Estimates, from a fitted model

The standard ML-estimated linear thermal expansion coefficient of CdIn6Sn10 is 17.2 10⁻⁶/K.